# Estimates from a network trained on simulations for real and hypothetical materials

We ran ML-OFR2 on Ta2O3 (P21/m, monoclinic) and found that its ΔHf is -2.50 eV per atom. We ran ML-r²SCAN+rVV10 on Zr2TiN2 (C2/m, monoclinic) and found that its ΔHf is -1.67 eV per atom.